Machine-learning estimates, not calculations

{"compound": "wurtzite GaN", "system": "Na_Ga substitutional defect paired with substitutional N on the Ga site at nearest-neighbour distance", "method": "ML-HSE06", "binding energy associated with N_Ga(0) + Na_Ga(-2) → N_Ga–Na_Ga(-2) [eV]": 0.89}
{"compound": "monoclinic HfO2", "space_group": "P21/c", "system": "first-neighbour pair formed by Cu at an interstitial site and a single Nb atom replacing Hf", "method": "ML-HSE06", "binding energy of the pair in charge state +2 [eV]": 0}